Machine-learning estimates, not calculations

ML-r²SCAN+rVV10 run on Pm-3m ScPt(110) on I-42d ZnSnAs2(110) (remark: this method failed a lab check: work of separation) finished: work of separation per unit area = 1.93 J/m2
ML-r²SCAN+rVV10 run on film of TiGe2(111) on MgCu2(100) finished: work of separation per unit area = 2.44 J/m2